Estimates, from a fitted model

ML-estimated ionization potential [eV]:
Cmme CaFeSCl is 5.31
ClBr is 7.61
barium zinc selenide BaZn2Se2 is 5.05
AsPSe3 is 5.64
Ag3SbSe3 is 5.32
NiPO3 is 7.64
P4/nmm BaCuOF is 3.93
K12BaMg2Zn3P8 is 2.57